Surrogate-model predictions

Compound & Space group & Case & Functional & Result \\
\hline
α-Al2O3 & R-3c & B on Al's site next to Zn on Al's site & ML-estimated HSE06 & binding energy of the complex (energy cost of separating the pair) for B_Al^{+} + Zn_Al^{+} ⇌ (B_Al–Zn_Al)^{2+} 0.29 eV \\
monoclinic HfO2 & P21/c & O-site P neighboring a vacant Hf site & surrogate HSE06 & binding energy of the complex (energy cost of separating the pair) for neutral defects 7.14 eV \\
C & Fd-3m & substitutional Al neighboring an interstitial Ni atom & surrogate HSE06 & binding energy of the complex (energy cost of separating the pair) for Al_C^{-} + Ni_i^{+} ⇌ (Al_C–Ni_i)^{0} 1.91 eV \\
monoclinic ZrO2 & P21/c & Sn on Zr's site next to interstitial F & surrogate HSE06 & binding energy of the complex (energy cost of separating the pair) for Sn_Zr^{0} + F_i^{0} ⇌ (Sn_Zr–F_i)^{0} 0.06 eV \\
monoclinic Ga2O3 & - & interstitial Li atom neighboring an interstitial Na atom & surrogate HSE06 & binding energy of the complex (energy cost of separating the pair) for Li_i^{+} + Na_i^{+} ⇌ (Li_i–Na_i)^{2+} -0.19 eV \\
2H-WS2 & - & W-site Hf neighboring S-site N & ML-estimated HSE06 & binding energy of the complex (energy cost of separating the pair) for neutral defects 0.36 eV \\
AlN & - & Al-site B neighboring Al-site P & ML-predicted HSE06 & binding energy of the complex (energy cost of separating the pair) for B_Al^{0} + P_Al^{0} ⇌ (B_Al–P_Al)^{0} 0.72 eV \\
MgO & - & Mg-site In neighboring Mg-site Mn & ML-predicted HSE06 & binding energy of the complex (energy cost of separating the pair) for In_Mg^{+} + Mn_Mg^{2+} ⇌ (In_Mg–Mn_Mg)^{3+} -0.81 eV \\